Compound  Symmetry  Theory  Long-wavelength limit of the optical refractive index n_∞
triclinic Al2NiSe2Te2  P1  ML-r2SCAN+rVV10 shifted to the HSE06 gap  2.81
triclinic C6H8CoN10S2  P-1  ML-r2SCAN+rVV10 shifted to the HSE06 gap  1.83